Estimates for ideal, clean interfaces

When Cu(100) grown on Ta(100) is calculated with estimated r²SCAN+rVV10, the work per unit area to separate the interface into two free surfaces is 3.8 J m⁻².
When Hf(10-11) grown on Hf5Si3(10-10) is calculated with estimated r²SCAN+rVV10, the work per unit area to separate the interface into two free surfaces is 3.88 J m⁻².
When ThNi2(10-10) grown on SrMg2Sb2(0001) is calculated with estimated r²SCAN+rVV10 (remark: this method failed a lab check: work of separation), the work per unit area to separate the interface into two free surfaces is 2.09 J m⁻².
When Fm-3m Ni(100) on I-42d CuPN2(110) is calculated with estimated r²SCAN+rVV10 (remark: this method failed a lab check: work of separation), the work per unit area to separate the interface into two free surfaces is 2.98 J m⁻².
We ran estimated r²SCAN+rVV10 on Zr2Ni(110) grown on Cd(0001) and found that its work per unit area to separate the interface into two free surfaces is 2.44 J m⁻².
We ran estimated r²SCAN+rVV10 on BaNbO3(100) grown on rhombohedral BaTiO3(11-20) (remark: this method failed a lab check: work of separation) and found that its work per unit area to separate the interface into two free surfaces is 1.76 J m⁻².
We ran estimated r²SCAN+rVV10 on YSi(010) grown on SrH2(100) (remark: this method failed a lab check: work of separation) and found that its work per unit area to separate the interface into two free surfaces is 1.13 J m⁻².
We ran estimated r²SCAN+rVV10 on NbAs(001) grown on LiTl(111) and found that its work per unit area to separate the interface into two free surfaces is 2.28 J m⁻².